| Compound | Space group | Theory | Reflectance (633 nm) [%] |
|---|---|---|---|
| hexagonal Ba2TaAl | P6_3/mmc | ML-r2SCAN meta-GGA | 50.5 |
| MgZrRhGa | F-43m | ML-r2SCAN meta-GGA | 45.9 |
| hexagonal NaAl2Ge2 | P6_3/mmc | ML-r2SCAN meta-GGA | 30.2 |
| orthorhombic VSnIn | Fddd | ML-r2SCAN meta-GGA | 55.3 |
| orthorhombic Ca7As3P2 | Cmmm | ML-r2SCAN+rVV10 | 21.9 |
| tetragonal Pt2Cu5Au | I4/mmm | ML-r2SCAN meta-GGA | 65.9 |
| Ba2CaYO6 | P2/m | ML-r2SCAN meta-GGA | 10.1 |
| tetragonal MgZrAs | P4/nmm | ML-r2SCAN meta-GGA | 40.1 |
| LaCr2Si4 | Pnma | ML-r2SCAN meta-GGA | 50.8 |
| Sr8Al7Zn32Si | Aem2 | ML-r2SCAN meta-GGA | 65.5 |
| SrAu11Zn | C2/m | ML-r2SCAN meta-GGA | 73.6 |
| Zn3SiAs4 | I-42m | ML-r2SCAN+rVV10 | 17.8 |
| orthorhombic DyNiAg4 | Cmcm | ML-r2SCAN meta-GGA | 63.1 |
| InCr4Rh5 | P4/mmm | ML-r2SCAN meta-GGA | 62.4 |
| orthorhombic Lu2GaSi | Amm2 | ML-r2SCAN meta-GGA | 41.2 |
| orthorhombic AlRhGa4 | Cmcm | ML-r2SCAN meta-GGA | 64.0 |
| LaTi5 | Cmmm | ML-r2SCAN meta-GGA | 59.9 |
| LaAs2 | Pnma | ML-r2SCAN meta-GGA | 42.3 |
| orthorhombic HfMn2ZnIr11O | Pmmm | ML-r2SCAN meta-GGA | 64.8 |
| hexagonal Ta2MnB6 | P6/mmm | ML-r2SCAN meta-GGA | 60.8 |
| cubic NpMg16Al12 | I-43m | ML-r2SCAN meta-GGA | 78.1 |
| tetragonal La2Co2Al | P4/mbm | ML-r2SCAN meta-GGA | 61.4 |
| monoclinic Ba3RhIn | C2/m | ML-r2SCAN meta-GGA | 47.3 |
| tetragonal YVMn2 | P4/mmm | ML-r2SCAN meta-GGA | 49.2 |